Task: estimate the ML-r2SCAN meta-GGA result for Ge2CBrN(1 0 1) (C2) (from the bulk band edges).
Answer: E_vac − E_VBM 5.81 eV

Q: What does ML-r2SCAN meta-GGA give for Mg5W3O14(0 0 1) (Cc) (from the bulk band edges)?
A: The E_vac − E_VBM is 7.56 eV.